formula & method & unrelaxed work of separation [J/m²] \\
\hline
PtTe$_2$ monolayer contacted by TiSe$_2$ & ML-r2SCAN+rVV10 & 0.30 \\
monolayer WSSe (S side down) on Al(110) & ML-r2SCAN+rVV10 & 0.59 \\
MoS$_2$ monolayer contacted by Cu$_3$Au(111) & ML-r2SCAN+rVV10 & 0.84 \\
monolayer GaSe on Fe(110) & ML-r2SCAN+rVV10 & 1.07 \\
monolayer WSi2N4 on Zn(10-10) & ML-r2SCAN+rVV10 & 0.35 \\
WSi$_2$N$_4$ monolayer contacted by Rh(110) & ML-r2SCAN+rVV10 & 0.83 \\
monolayer SnS on NiSi2(110) & ML-r2SCAN+rVV10 & 0.62 \\
SnS monolayer contacted by Ru(0001) & ML-r2SCAN+rVV10 & 2.34 \\
monolayer BiOCl on Y(0001) & ML-r2SCAN+rVV10 & 4.95 \\
monolayer GeSe on TiTe2 & ML-r2SCAN+rVV10 & 0.33 \\
BiOCl monolayer contacted by AuIn$_2$(111) & ML-r2SCAN+rVV10 & 0.27 \\
MoSSe monolayer (Se side down) contacted by ZrSiTe & ML-r2SCAN+rVV10 & 0.29 \\